None of the values below was calculated or measured; each is a machine-learned estimate of what the named method would yield. Some random noise has been added.

Applied to Au at an interstitial site neighboring Hf at an interstitial site in C-type scandium oxide, ML-HSE06 hybrid DFT gives the binding energy of the complex for neutral pair from neutral constituents (energy released on pairing) as about 3.28 eV.
With the ML-HSE06 hybrid DFT functional, the binding energy (positive if they attract) (between neutral defects) for interstitial lithium next to an antimony atom occupying an oxygen lattice site in α-SnO (P4/nmm) works out to about 1.3 eV.
Estimated binding energy (positive if they attract) (between neutral defects) for B on La's site next to Pt on Al's site in rhombohedral LaAlO3 (R-3c) (ML-HSE06 hybrid DFT): about 0.4 eV.
Result for the Pd-on-W substitution in the first coordination shell of the Ag adatom in ML WS2, ML-HSE06 hybrid DFT level, defect binding energy (pair and separate parts all uncharged, positive means bound): 2.3 eV.
Entry for a complex of Ba replacing Sc and the Zn interstitial (Ba_Sc–Zn_i) in cubic scandium oxide (Ia-3, #206): ML-HSE06 hybrid DFT binding energy (positive if they attract) (between neutral defects) = 5.6 eV.
The ML-HSE06 hybrid DFT result for the pairing energy (positive if bound) for neutral pair from neutral constituents of the V_As–Ni_i pair in GaAs is about 2.46 eV.
Next is the tellurium-chlorine pair (Te_O–Cl_O) in cassiterite (SnO2), where ML-HSE06 hybrid DFT puts the pair binding energy (neutral defects, > 0 is attractive) at about 0.45 eV.
Question: For the complex formed by bromine on the tellurium site and scandium on the cadmium site (BrTe–ScCd) in zinc-blende cadmium(II) telluride (F-43m), what is the Eb (neutral pair from neutral constituents, > 0 is attractive) in ML-HSE06 hybrid DFT? Answer: about 0.39 eV.
The entry for W on Al's site next to interstitial C in rhombohedral LaAlO3 (R-3c) records the ML-HSE06 hybrid DFT binding energy (positive if they attract) (between neutral defects) as 3.0 eV.
Evaluating the binding energy (positive if they attract) (between neutral defects) for Sb on O's site next to interstitial Cr in Cu2O (Pn-3m) with ML-HSE06 hybrid DFT gives 2.0 eV.
The value we adopt for the ML-HSE06 hybrid DFT binding energy (neutral pair relative to its separate neutral parts, positive if bound) of a vacant Mo site and a single Re atom replacing Te side by side in ML MoTe2 is 2.9 eV.
Checked the ML-HSE06 hybrid DFT pair stabilization energy (energy saved by combining two neutral defects into a neutral complex) for the first-neighbour pair formed by the Re-on-Mo substitution and one Sb atom in place of a host Se atom in ML MoSe2 and got about 1.2 eV.
Using ML-HSE06 hybrid DFT, we find that the binding energy (positive if they attract) (between neutral defects) for fluorine substituting for oxygen neighboring a manganese interstitial in HfSiO4 (I4_1/amd) is 0.07 eV.
For the Eb (positive if bound) for neutral defects of interstitial Mn next to interstitial Nb in ceria (CeO2) (Fm-3m), ML-HSE06 hybrid DFT yields 0.5 eV.
For a system consisting of In_Ge-Scᵢ in α-quartz GeO₂ (P3₁21), the ML-HSE06 hybrid DFT pairing energy for neutral pair from neutral constituents (energy released on pairing) is about 5.89 eV.
Based on ML-HSE06 hybrid DFT, the binding energy (positive if they attract) (between neutral defects) for the Mn(i)-Co(i) complex in Cd1 Te1 is estimated at 2.2 eV.
